A fitted model's guesses

the Sb (0001)/1L-MoSSe (Se side down) contact was studied in ML-r2SCAN+rVV10, where its Wad (unrelaxed) equals 0.2 J m-2.